# ML estimates for materials that may not exist (not calculations)

1. Zn(0001)/BiOCl monolayer contact: ML-r²SCAN+rVV10 Wad (unrelaxed) 0.28 J m-2